{"formula": "K3Li3P2", "sg": "P3m1", "xc": "ML-r2SCAN", "optical dielectric constant calculated with r2SCAN": 5.1}
{"formula": "Y4Ni3Zn", "sg": "Pm", "case": "neutral Zn vacancy, Zn-rich", "xc": "ML-r2SCAN", "E_form [eV]": 1.3}
{"formula": "monoclinic GdGe8Mn6Ni4Pd4", "sg": "No. 8", "xc": "ML-r2SCAN", "ΔHf [eV per atom]": -0.4}
{"formula": "orthorhombic B2TaV", "sg": "No. 38", "xc": "ML-r2SCAN", "room-temperature resistivity [μΩ·cm]": 11}
{"formula": "glassy Ge29Te24Se47", "xc": "ML-r2SCAN+rVV10", "remark": "a learned potential made the glass", "formation energy relative to the pure elements [eV per atom]": -0.1}
{"formula": "glassy Si0.55In0.45O1.08N0.463", "xc": "ML-r2SCAN+rVV10", "remark": "a learned potential made the glass", "formation energy relative to the pure elements [eV per atom]": -1.9}
{"formula": "Li3Be3Ag3Br4Cl8", "sg": "Pc", "xc": "ML-r2SCAN", "electronic dielectric constant": 3.0}
{"formula": "monoclinic NpO6Rb2Rh2", "sg": "No. 12", "xc": "ML-r2SCAN", "conduction-band effective mass [m_0]": 3}
{"formula": "interface of SrGeO3 with PbTiO3 grown on CaZr0.5Ge0.5O3(001)", "xc": "an ML model of a dielectric-dependent hybrid+SOC", "remark": "this method failed a lab check", "ΔEv (SrGeO3 relative to PbTiO3) [eV]": -1.3}
{"formula": "tetragonal Ba2GaNbO6 (100)", "sg": "No. 87", "xc": "ML-r2SCAN", "E_vac − E_VBM [eV]": 5.9}
{"formula": "sulvanite-type Cu3Se4V", "xc": "ML-r2SCAN and r2SCAN+rVV10", "electronic dielectric constant": 7.8}
{"formula": "P63/mmc La(0001) on Fm-3m CaF2(111)", "xc": "ML-r2SCAN+rVV10 with HSE06 band edges", "remark": "this method failed a lab check", "Schottky barrier height for electrons [eV]": 1.8}